TiN(001)/polar orthorhombic hafnia-structured ZrO2(210) was studied in ML-r2SCAN+rVV10 with HSE06 band edges, where its n-SBH equals 1.3 eV.
The (101) surface of BaNiP2O7 [P-1] (from the bulk band edges) was studied in ML-HSE06, where its VBM depth below vacuum equals 7.8 eV.